According to ML-DFT (r2SCAN), hexagonal SbZr [P6₃/mmc] has a stiffness matrix element C12 of 75 GPa.
At the ML-DFT (r2SCAN) level, hexagonal IrPt₆Sb₂ [P6̄2m] shows a stiffness matrix element C12 of 199 GPa.
According to ML-DFT (r2SCAN), Ta4NbSn2 [R-3m] has a stiffness matrix element C12 of 146 GPa.
At the ML-r2SCAN+rVV10 level, Pu4GeTe2Se [P3m1] shows a stiffness matrix element C12 of 31 GPa.
At the ML-DFT (r2SCAN) level, CoTcIr2 [P6/mmm] shows a stiffness matrix element C12 of 198 GPa.
According to ML-DFT (r2SCAN), Nb2NiP [P21/m] has a stiffness matrix element C12 of 153 GPa.
According to ML-r2SCAN+U, orthorhombic Cr₂HfO₈W [Cmmm] has a stiffness matrix element C12 of 30 GPa.
According to ML-DFT (r2SCAN), tetragonal Nb₃Pt₄ [I4/mmm] has a stiffness matrix element C12 of 217 GPa.
At the ML-DFT (r2SCAN) level, Sm2Al4Cu11Si2Ni [P4/mmm] shows a stiffness matrix element C12 of 76 GPa.
According to ML-r2SCAN+rVV10, monoclinic C₅H₅IO₃MoZn [P2₁/c] has a stiffness matrix element C12 of 8 GPa.
According to ML-DFT (r2SCAN), F3Sc4Au4 [Immm] has a stiffness matrix element C12 of 87 GPa.
At the ML-DFT (r2SCAN) level, tetragonal InNPa [P4/nmm] shows a stiffness matrix element C12 of 71 GPa.
At the ML-r2SCAN+U level, monoclinic CoCrO₆Te [C2/c] shows a stiffness matrix element C12 of 138 GPa.
At the ML-r2SCAN+rVV10 level, monoclinic As₃CuPb₂ [Cc] shows a stiffness matrix element C12 of 38 GPa.
At the ML-DFT (r2SCAN) level, Rh2Ir5P2 [P4/mmm] shows a stiffness matrix element C12 of 215 GPa.
At the ML-DFT (r2SCAN) level, ZrNb3Sc8 [R3m] shows a stiffness matrix element C12 of 60 GPa.
According to ML-DFT (r2SCAN), tetragonal As₂CaLaPd₅ [P4/mmm] has a stiffness matrix element C12 of 69 GPa.
At the ML-DFT (r2SCAN) level, trigonal Fe₇Li₂ [P3̄m1] shows a stiffness matrix element C12 of 82 GPa.
At the ML-DFT (r2SCAN) level, monoclinic BaCoSe [P2₁] shows a stiffness matrix element C12 of 30 GPa.
At the ML-DFT (r2SCAN) level, tetragonal MnPt₃Rh₄ [I4/mmm] shows a stiffness matrix element C12 of 189 GPa.
At the ML-DFT (r2SCAN) level, orthorhombic Ge₂RuSc [Cmcm] shows a stiffness matrix element C12 of 82 GPa.
According to ML-DFT (r2SCAN), Hf3ZnPd2Al3 [P-62m] has a stiffness matrix element C12 of 94 GPa.
At the ML-DFT (r2SCAN) level, Ca8Mn3AlGe12Pd16 [P-4m2] shows a stiffness matrix element C12 of 69 GPa.
According to ML-DFT (r2SCAN), TbPt2Sn2 [P4/nmm] has a stiffness matrix element C12 of 90 GPa.